# Estimates from a network trained on simulations for materials that may not exist (not simulated directly)

Crystal  Symmetry  Theory  Electron mass (along c) [m_e]
Cs1 F2 H1 O6 S2  #15  ML-r²SCAN  0.6
ordered Ba₀.₅Sr₀.₅TlHgCl₆  #15  ML-r²SCAN  1.5